Estimates from a network trained on simulations (not first-principles results).

When BaAgZnGa2 intermetallic [No. 119] is calculated with ML-DFT (r2SCAN), the estimated band-gap energy is 0.00 eV. We ran ML-DFT (r2SCAN) on ZnMn4Pd15 intermetallic [No. 123] and found that its estimated band-gap energy is 0.00 eV. When TaAlSi [Cmcm] is calculated with ML-DFT (r2SCAN), the estimated band-gap energy is 0.00 eV. When La23Sn intermetallic [No. 193] is calculated with ML-DFT (r2SCAN), the estimated band-gap energy is 0.00 eV. When Ca3Hg4Sb4As [Cmmm] is calculated with ML-r2SCAN+rVV10, the estimated band-gap energy is 0.00 eV. When Sc9Hf4Y3Sr4N20 [No. 15] is calculated with ML-DFT (r2SCAN), the estimated band-gap energy is 0.52 eV. When HfNi5Sb (hafnium nickel antimonide) [No. 123] is calculated with ML-DFT (PBEsol), the estimated band-gap energy is 0.00 eV. When YPt4P2 [P42/mnm] is calculated with ML-DFT (r2SCAN), the estimated band-gap energy is 0.00 eV. When Al2GeBiAs2O12 [No. 13] is calculated with ML-r2SCAN+rVV10, the estimated band-gap energy is 0.00 eV. When Y2Sc6GePd4 [Amm2] is calculated with ML-DFT (r2SCAN), the estimated band-gap energy is 0.00 eV. When Cs5K4CuO [Cmcm] is calculated with ML-DFT (r2SCAN), the estimated band-gap energy is 0.00 eV. We ran ML-DFT (r2SCAN) on MgV7Zn7Ni8 intermetallic [No. 148] and found that its estimated band-gap energy is 0.00 eV.